Output of a DFT surrogate for possibly hypothetical materials (not calculations):

When the (100) surface of CaCd3S4 in P-43m is calculated with ML-RPBE, the E_ads of OH (RPBE) is 1.07 eV. When the Cd2 Cr1 In1 Sb4 (0 1 0) surface in Pc, no. 7 is calculated with ML-r2SCAN, the surface energy γ is 0.42 J/m^2. When the junction between SrHfO3 and KVO3, pseudomorphic on K0.5Ag0.5NbO3(001) is calculated with an ML model of a dielectric-dependent hybrid with spin–orbit coupling (remark: this method failed a lab check), the CBO (KVO3 − SrHfO3) is -3.14 eV. When CaDyScS4 in P2/m is calculated with ML-r2SCAN, quasi-harmonic to first order, the average linear CTE at 300 K (r2SCAN) is 11.0 ×10⁻⁶ K⁻¹. We ran ML-r2SCAN with HSE06's shift on amorphous Nb52Cu27Al21 oxide (remark: a learned potential made the glass; this method failed a lab check) and found that its predicted Tauc bandgap Eg is 4.00 eV. We ran ML-r2SCAN on the (0 1 1) facet of modderite (CoAs) and found that its DFT-r2SCAN adsorption energy of atomic fluorine is -0.13 eV. When CdMnIn4S8 in P-4 is calculated with ML-r2SCAN+rVV10 (remark: without LO-TO splitting), the highest phonon wavenumber at q = 0 (without LO–TO splitting) is 341 cm^-1. We ran ML-HSE06 with spin–orbit coupling on the junction between CdSe and CdS0.1875Se0.3125Te0.5, pseudomorphic on CdTe(001) (remark: this method failed a lab check) and found that its CBO (CdS0.1875Se0.3125Te0.5 − CdSe) is 0.24 eV.